Learned estimates of DFT results.

Crystal	Space group	Method	Remark	Result
(110)-oriented triclinic Li3Y2MgTi3IrO14 surface	P-1	ML-DFT-r2SCAN	-	ionization energy 4.85 eV
cubic Al(100)/hexagonal WC(10-10) interface, coincidence cell 3	-	ML-r2SCAN+rVV10	this method failed a lab check	work of separation 3.82 J/m²
orthorhombic copper dioxide	Pnnm	ML-r2SCAN+U	-	predicted band gap 0.07 eV
FeO6N2H4Br2	Pmc21	ML-r2SCAN+rVV10	without LO-TO splitting	highest zone-center phonon 3748 cm⁻¹